Provenance: each value below was estimated by a machine-learned model emulating the named method, and none was calculated or measured. Some random noise has been added.

If you need the binding energy (positive if they attract) (between neutral defects) for the (S_N–Br_N) defect complex in zinc-blende BN, estimated DFT-HSE06 gives 0.66 eV.
For the binding energy (positive if they attract) (between neutral defects) for Si on Ca's site next to interstitial Zr in CaF2 (Fm-3m), the estimated DFT-HSE06 value is 1.02 eV.
The estimated DFT-HSE06 prediction for the pair binding energy (energy cost of separating the pair) for neutral defects of the Zn_i–S_O center in zircon-type HfSiO4 is 0.4 eV.
Entry for interstitial Co at an interface site in the V5Si3 (relaxed from COD 1539602)/Ge(100) stack (remark: an idealized interface): estimated DFT-r2SCAN dopant segregation energy (best interface site relative to the semiconductor interior, negative if the interface is preferred) = -2.6 eV.
Turning to a nearest-neighbor Au_i–Pt_i pair in cubic boron arsenide (#216), the estimated DFT-HSE06 binding energy (positive means attraction) for neutral defects amounts to 2.6 eV.
In estimated DFT-HSE06, the binding energy of the complex (neutral pair from neutral constituents, > 0 is attractive) associated with the N-C pair (N_Si–C_i) in zinc-blende SiGe (an ordered alloy) is about 2.53 eV.
Estimated E$_b$ (energy cost of separating the pair) for neutral pair from neutral constituents for Au on Si's site next to Sn on Ge's site in zinc-blende SiGe (F-43m, an ordered alloy) (estimated DFT-HSE06): about 0.0 eV.
For reference, the estimated DFT-r2SCAN work of separation (relaxed separated slabs minus the joined interface, per unit area, with the impurity on its preferred side) for the Ta(110)/Ti-terminated Ti2AlN(0001) junction incorporating H at a dose of 7.8e14 cm^-2 (remark: not checked against measurements) is 3.4 J m⁻².
With exchange and correlation described by estimated DFT-r2SCAN, the segregation energy per dopant atom for Ta at an interstitial site at the boundary between Si(110) and a film of ZrB12 (remark: an idealized interface) is about -2.5 eV.
For a layer of Cu(111) on a substrate of Li2SiO3(100) with a sheet density of 9.4e14 S atoms per cm² sandwiched between them (remark: not checked against measurements), estimated DFT-r2SCAN gives the work of separation after relaxation as 0.2 J m⁻².
With exchange and correlation described by estimated DFT-r2SCAN, the solute segregation energy (energy with the dopant at its preferred interface site less that with it in the semiconductor) for the CoSi2 (fluorite type)/Ge(110) heterointerface hosting an extra Cu atom between lattice sites (remark: an idealized interface) is -1.7 eV.
The table lists the estimated DFT-HSE06 association energy (neutral pair from neutral constituents, energy cost of separating the pair) for a gold–gold defect pair (Au_Ge–Au_Si) in zincblende Si0.5Ge0.5 (an ordered alloy) as about 0.8 eV.
This section concerns a layer of Ru(0001) on a substrate of baddeleyite-structured ZrO2(-111) with 0.86 ML of N sandwiched between them (remark: not checked against measurements), whose work of separation after relaxation in estimated DFT-r2SCAN is 0.04 J m⁻².
